{"compound": "Fe(110) on Sr2TiO4(001) (K2NiF4 structure)", "method": "ML-r²SCAN+rVV10 with HSE06 band edges", "barrier height Φ_Bn [eV]": 0.04}
{"compound": "CuPd(110)/AlF3(11−20) (rhombohedral trifluoride type) interface", "method": "ML-r²SCAN+rVV10 with HSE06 band edges", "barrier height Φ_Bn [eV]": 1.88}
{"compound": "Pt3Sn(111)/La2SiO5(−101) (X1 oxyorthosilicate type) interface", "method": "ML-r²SCAN+rVV10 with HSE06 band edges", "barrier height Φ_Bn [eV]": 3.47}
{"compound": "Sb(0001)/MgAl2O4(001) (spinel type) interface", "method": "ML-r²SCAN+rVV10 with HSE06 band edges", "barrier height Φ_Bn [eV]": 3.76}